Estimates for ideal, clean interfaces

hexagonal NbN(10$\bar{1}$1) covered by Pt$_{2}$Si(100) was studied in ML-predicted r2SCAN+rVV10, where its separation work equals 3.52 J/m².
Within ML-predicted r2SCAN+rVV10, SiB$_{3}$(110) covered by Al(100) (remark: this method failed a lab check: work of separation) is found to have a separation work of 2.29 J/m².
YGe(001) covered by Al(100) was studied in ML-predicted r2SCAN+rVV10, where its separation work equals 1.64 J/m².
Within ML-predicted r2SCAN+rVV10, Sr$_{2}$Si(010) covered by Pd(111) (remark: this method failed a lab check: work of separation) is found to have a separation work of 3.17 J/m².
Within ML-predicted r2SCAN+rVV10, YVO$_{4}$(110) covered by YZn(110) (remark: this method failed a lab check: work of separation) is found to have a separation work of 1.5 J/m².
Within ML-predicted r2SCAN+rVV10, CaMg$_{2}$Sb$_{2}$(0001) covered by CdBr$_{2}$(0001) is found to have a separation work of 0.25 J/m².
Within ML-predicted r2SCAN+rVV10, Ga(111) covered by Ti$_{5}$Al$_{2}$C$_{3}$(0001) is found to have a separation work of 3.48 J/m².
Within ML-predicted r2SCAN+rVV10, Mg$_{2}$NF(001) covered by NbPd$_{3}$(001) (remark: this method failed a lab check: work of separation) is found to have a separation work of 2.05 J/m².
Within ML-predicted r2SCAN+rVV10, Co$_{2}$Si(001) covered by PdGa(100) is found to have a separation work of 3.11 J/m².
WB$_{2}$(10$\bar{1}$2) covered by LaSe(100) was studied in ML-predicted r2SCAN+rVV10, where its separation work equals 2.13 J/m².
Ag(110) covered by Cu$_{3}$Sn(100) was studied in ML-predicted r2SCAN+rVV10, where its separation work equals 1.99 J/m².
Within ML-predicted r2SCAN+rVV10, YGa$_{2}$(0001) covered by V$_{2}$B$_{3}$(010) is found to have a separation work of 3.28 J/m².